Surrogate-model predictions

[estimated HSE06] wurtzite GaN [P63mc], nearest-neighbour configuration of Sn on the Ga sublattice and Be at an interstitial site: neutral-state association energy = 0.06 eV
[ML-estimated HSE06] monoclinic ZrO2, interstitial oxygen beside a strontium atom occupying a zirconium site: binding energy associated with Sr_Zr(-2) + O_i(0) → Sr_Zr–O_i(-2) = 0.62 eV
[ML-HSE06] diamond-cubic Ge [Fd-3m], B_Ge substitutional defect directly beside interstitial Be: pair binding energy (B_Ge(-1) + Be_i(+2) → B_Ge–Be_i(+1)) = 0.78 eV
[ML-predicted HSE06] zinc-blende ZnS, Fe-on-Zn substitution in the first coordination shell of Y at a site normally held by Zn: binding energy of the pair in charge state 0 = 0.51 eV
[ML-predicted HSE06] crystalline InGaZnO4, with Ga and Zn ordered in rows, Ge on In's site next to Zr on In's site: neutral binding energy = -0.22 eV
[estimated HSE06] bixbyite In2O3, P on O's site next to interstitial Na: binding energy at E_F = the host's own trapped hole's level = -1.46 eV
[ML-estimated HSE06] 2H-WSe2, complex of La in place of one W atom and P on the Se site: binding energy (positive if they attract) (between neutral defects) = 0.88 eV
[surrogate HSE06] zinc-blende SiGe [F-43m], vacancy of Ge next to interstitial K, an ordered alloy: neutral-state association energy = 1.72 eV
[ML-predicted HSE06] zinc-blende CdTe [F-43m], H interstitial next to substitutional C on the Cd site: defect-pair binding energy for C_Cd(0) + H_i(-1) → C_Cd–H_i(-1) = 1.48 eV
[ML-predicted HSE06] monoclinic HfO2, 1NN complex of S on the O sublattice with Na occupying one Hf site: association energy for Na_Hf(-3) + S_O(+2) → Na_Hf–S_O(-1) = 2.66 eV
[ML-HSE06] zinc-blende GaAs, Cl on As's site next to Si on As's site: stabilization energy of the pair in Cl_As(+2) + Si_As(-1) → Cl_As–Si_As(+1) = 0.58 eV
[ML-HSE06] zincite (ZnO), substitutional Cl on the O site and Nb on the Zn sublattice side by side: binding energy (positive if they attract) (Cl_O(+1) + Nb_Zn(+3) → Cl_O–Nb_Zn(+4)) = -1.56 eV